# Estimates from a network trained on simulations for real and hypothetical materials (not simulated directly)

We ran ML-r2SCAN+U and HSE06 on BiSc₃O₆ (bismuth scandium oxide) (space group R3̄m) and found that its ε(0) is 33.6.
We ran ML-r2SCAN and r2SCAN+rVV10 on Ba₂TiO₄ (barium titanium oxide) (space group F4̄3m) and found that its ε(0) is 12.3.
When Rb₇TlF₈ (rubidium thallium fluoride) (space group Fm3̄m) is calculated with ML-r²SCAN, the ε(0) is 8.1.
We ran ML-r²SCAN on MgBeS₂ (magnesium beryllium sulfide) (space group P3m1) and found that its ε(0) is 7.5.
When MnGeW₃O₁₂ (space group R3c) is calculated with ML-r2SCAN+U and HSE06, the ε(0) is 9.9.
When AlYGa2O6 (space group R3) is calculated with ML-r²SCAN, the ε(0) is 16.3.
We ran ML-r²SCAN on VCoO4 (space group I-4) and found that its ε(0) is 7.6.
When LuCuSeS (space group P3m1) is calculated with ML-r2SCAN and r2SCAN+rVV10, the ε(0) is 13.5.